| crystal | method | remark | effective work function [eV] |
|---|---|---|---|
| ZrO<sub>2</sub>/crystalline NbRh interface, with 7 O/nm² at the interface | ML-r²SCAN | a learned potential made the glass; this method failed a lab check | 4.3 |
| Mo3Ag on amorphous HfO2 | ML-r²SCAN | a learned potential made the glass; this method failed a lab check | 3.9 |